TaMn2Se6 (R-3, rhombohedral)
functional: ML-r2SCAN
E_form: -0.7 eV atom⁻¹

Sr6Si2S5O5 (R-3m, rhombohedral)
functional: ML-r2SCAN
E_form: -2.7 eV atom⁻¹

PuAgKS3 (Cmcm, orthorhombic)
functional: ML-r2SCAN+rVV10
E_form: -1.4 eV atom⁻¹

NpLa3Na4S8 (R-3m, rhombohedral)
functional: ML-r2SCAN
E_form: -2.1 eV atom⁻¹

SnY4AsS2 (P2/m, monoclinic)
functional: ML-r2SCAN
E_form: -1.8 eV atom⁻¹

RhFe3Ga9TiY2 (Cmcm, orthorhombic)
functional: ML-r2SCAN
E_form: -0.5 eV atom⁻¹

CdMg3S4 (Cccm, orthorhombic)
functional: ML-optB86b-vdW
E_form: -1.3 eV atom⁻¹

Ga2Nd5O2 (Imma, orthorhombic)
functional: ML-r2SCAN
E_form: -1.6 eV atom⁻¹